| Crystal | Functional | Remark | Ideal work of separation with unrelaxed surfaces [J m-2] |
|---|---|---|---|
| Zr3Al–a-HfSiO4 interface, interfacial oxygen 4.5 nm⁻² | ML-r2SCAN | a learned potential made the glass | 2.28 |
| Cr3Rh–a-Al2O3 interface, interfacial oxygen 7 nm⁻² | ML-r2SCAN | a learned potential made the glass | 1.76 |
| largely disordered CdHf–a-HfO2 interface | ML-r2SCAN | a learned potential made the glass | 2.94 |
| crystalline PdZn–a-ZrO2 interface | ML-r2SCAN | a learned potential made the glass | 0.95 |